Surrogate-model predictions

compound & functional & remark & work of separation [J/m²] \\
\hline
K2PtCl6(111)/K3Sb(0001) junction & surrogate r²SCAN+rVV10 & - & 0.6 \\
P-3m1 BaMg2P2(10-11) on I4/mmm Ba2SnO4(001) & surrogate r²SCAN+rVV10 & - & 1.06 \\
NbRh$_{3}$ (100) (Pm$\bar{3}$m)/Co$_{2}$MnGa (100) (Fm$\bar{3}$m) stack & surrogate r²SCAN+rVV10 & - & 5.88 \\
Pnma Sr3SiO(010) on I4/mmm Sr4P2O(001) & surrogate r²SCAN+rVV10 & - & 1.13 \\
V$_{3}$Ge (100) (Pm$\bar{3}$n)/NbAs (001) (I4$_{1}$md) stack & surrogate r²SCAN+rVV10 & - & 4.93 \\
AlSb (110) (F$\bar{4}$3m)/SrO (100) (Fm$\bar{3}$m) stack & surrogate r²SCAN+rVV10 & - & 0.68 \\
FeNi$_{3}$ (110) (Pm$\bar{3}$m)/AlF$_{3}$ (10$\bar{1}$4) (R$\bar{3}$c) stack & surrogate r²SCAN+rVV10 & this method failed a lab check: work of separation & 0.85 \\
P21/c Co2Al9(001) on P42/mnm V8N(100) & surrogate r²SCAN+rVV10 & - & 4.5 \\
R-3m RbLuSe2(10-14) on P63/mmc SrAgP(10-10) & surrogate r²SCAN+rVV10 & - & 0.61 \\
I4/mcm Hf2Si(001) on Fm-3m ZrN(100) & surrogate r²SCAN+rVV10 & - & 3.28 \\
W (100) (Pm$\bar{3}$n)/HfS$_{3}$ (001) (P2$_{1}$/m) stack & surrogate r²SCAN+rVV10 & this method failed a lab check: work of separation & 2.78 \\
TmOI (001) (P4/nmm)/XeF$_{4}$ (10$\bar{2}$) (P2$_{1}$/c) stack & surrogate r²SCAN+rVV10 & - & 0.16 \\
Ti$_{2}$AlN (0001) (P6$_{3}$/mmc)/CaCd$_{2}$As$_{2}$ (10$\bar{1}$1) (P$\bar{3}$m1) stack & surrogate r²SCAN+rVV10 & this method failed a lab check: work of separation & 2.59 \\
NbIr (101) (P4/mmm)/Li$_{3}$As (0001) (P6$_{3}$/mmc) stack & surrogate r²SCAN+rVV10 & this method failed a lab check: work of separation & 1.5 \\
TiO (201) (C2/m)/PtSb (10$\bar{1}$0) (P6$_{3}$/mmc) stack & surrogate r²SCAN+rVV10 & - & 2.08 \\
Fm-3m TiN(100) on R-3m Ge4As2Te7(0001) & surrogate r²SCAN+rVV10 & this method failed a lab check: work of separation & 0.7 \\